{"formula": "Y-Pt-Zn compound YPtZn", "sg": "P-6m2", "xc": "ML-r2SCAN meta-GGA", "shear modulus [GPa]": 24.3}
{"formula": "Mg-Au-In compound Mg3AuIn", "sg": "Pm-3m", "xc": "ML-r2SCAN meta-GGA", "estimated band gap [eV]": 0.00}